Crystal	Symmetry	Theory	Result
Cd4TeS3	R3m	ML-r²SCAN+rVV10 and r²SCAN	largest shear thickness coupling k2 3.0 %
CuPt6Ni8	P-1	ML-DFT (r2SCAN)	hydrostatic bulk modulus 219 GPa